Surrogate-model predictions

a Fm-3m Pd(110)/P6/mmm HfB2(0001) junction was studied in ML-r²SCAN+rVV10, where its work of separation equals 5.8 J/m².
a Cmcm HfTe5(010)/Cmcm Y3Ge4(001) junction was studied in ML-r²SCAN+rVV10, where its work of separation equals 0.9 J/m².
Within ML-r²SCAN+rVV10, P63/mmc SrIn2P2(0001) on Fm-3m BaTe(100) is found to have a work of separation of 0.8 J/m².
Within ML-r²SCAN+rVV10, a P63/mmc PdTe(10-11)/P63/mmc AuSn(10-11) junction is found to have a work of separation of 1.5 J/m².
a Fm-3m ZrN(100)/Cc BiScO3(010) junction was studied in ML-r²SCAN+rVV10 (remark: this method failed a lab check: work of separation), where its work of separation equals 2.5 J/m².
Within ML-r²SCAN+rVV10, a Pm-3m BaMoO3(111)/R-3m YOF(0001) junction (remark: this method failed a lab check: work of separation) is found to have a work of separation of 0.9 J/m².
a R-3 SbI3(10-11)/Pnma MoO3(100) junction was studied in ML-r²SCAN+rVV10, where its work of separation equals 0.2 J/m².
Within ML-r²SCAN+rVV10, a P4/mmm MnAl(201)/Fm-3m LiCl(100) junction (remark: this method failed a lab check: work of separation) is found to have a work of separation of 0.4 J/m².
a Fm-3m PbSe(110)/I-42d AgAlTe2(110) junction was studied in ML-r²SCAN+rVV10, where its work of separation equals 0.8 J/m².
Pm-3m LaCd(100) on Fm-3m Co2MnSi(111) was studied in ML-r²SCAN+rVV10, where its work of separation equals 3.4 J/m².
Im-3m V(110) on Pnma SrCaGe(001) was studied in ML-r²SCAN+rVV10 (remark: this method failed a lab check: work of separation), where its work of separation equals 2 J/m².
a P-3m1 ZrS2(0001)/P63mc AlN(0001)A junction was studied in ML-r²SCAN+rVV10, where its work of separation equals 1.4 J/m².
a Pm-3m HoRh(110)/R-3c GaF3(0001) junction was studied in ML-r²SCAN+rVV10 (remark: this method failed a lab check: work of separation), where its work of separation equals 2.8 J/m².
Within ML-r²SCAN+rVV10, an I-42d CuPN2(110)/Pmn21 AgCu2PS4(010) junction is found to have a work of separation of 0.8 J/m².
Within ML-r²SCAN+rVV10, Al(001) on Al-ended Ti3AlC2(0001) (312 MAX structure) (remark: this method has passed no lab check, and failed one on pairs that react) is found to have a work of separation of 2.3 J/m².
a Pmmn TaNi3(001)/Pnma CuSbS2(001) junction was studied in ML-r²SCAN+rVV10 (remark: this method failed a lab check: work of separation), where its work of separation equals 1.9 J/m².
a Pm-3m TiRe(100)/Pm-3m Ti3InN(100) junction was studied in ML-r²SCAN+rVV10, where its work of separation equals 5.3 J/m².
Ni(111) on top of WSi-ended W5Si3(110) was studied in ML-r²SCAN+rVV10 (remark: this method has passed no lab check, and failed one on pairs that react), where its work of separation equals 4.6 J/m².
Within ML-r²SCAN+rVV10, P63/mmc Ti2GaC(0001) on P63/mmc NiAs(10-11) is found to have a work of separation of 4.5 J/m².
Within ML-r²SCAN+rVV10, a Pm-3n Nb3Pt(110)/Fd-3m Ca2Nb2O7(110) junction (remark: this method failed a lab check: work of separation) is found to have a work of separation of 1.9 J/m².
a P63/mmc Ru(10-11)/Im-3m Li(110) junction was studied in ML-r²SCAN+rVV10, where its work of separation equals 2.7 J/m².
a Fd-3m TiW(110) [bcc (110)]/F-43m CdTe(110) junction was studied in ML-r²SCAN+rVV10 (remark: this method failed a lab check: work of separation), where its work of separation equals 2 J/m².
a P6222 TaGe2(0001)/P-31c Ti6O(0001) junction was studied in ML-r²SCAN+rVV10, where its work of separation equals 4.8 J/m².
Within ML-r²SCAN+rVV10, a P4/nmm Ta2Se(001)/I4/m Ta4N5(001) junction is found to have a work of separation of 1.1 J/m².
Within ML-r²SCAN+rVV10, I4/mcm CoSn2(100) on P63/mmc Hf(0001) is found to have a work of separation of 2.8 J/m².
Within ML-r²SCAN+rVV10, a R-3 Ba2BiSbO6(01-12)/P-3m1 Mg3Sb2(10-11) junction is found to have a work of separation of 1 J/m².
an Im-3m Mo(100)/Cmcm ZrSi(111) junction was studied in ML-r²SCAN+rVV10, where its work of separation equals 4.1 J/m².
a Pm-3m CoGa(110)/I41/amd Sn(100) junction was studied in ML-r²SCAN+rVV10, where its work of separation equals 1.8 J/m².
Within ML-r²SCAN+rVV10, a Fddd TiSi2(010)/Pnna SnWO4(010) junction (remark: this method failed a lab check: work of separation) is found to have a work of separation of 0.8 J/m².
a R-3m Sb(0001)/Fm-3m Li2O(111) junction was studied in ML-r²SCAN+rVV10 (remark: this method failed a lab check: work of separation), where its work of separation equals 0.3 J/m².
a Fm-3m GdSb(100)/P212121 As2O5(100) junction was studied in ML-r²SCAN+rVV10 (remark: this method failed a lab check: work of separation), where its work of separation equals 2.8 J/m².
Within ML-r²SCAN+rVV10, a P-421c Pd4S(100)/Pbam Bi2Al4O9(010) junction (remark: this method failed a lab check: work of separation) is found to have a work of separation of 0.8 J/m².